Surrogate-model predictions

Cu (Fm-3m), Cr hopping via vacancies, fcc, on Cu's site, paired with a vacancy of Cu
functional: surrogate r2SCAN
long-range migration barrier: 0.76 eV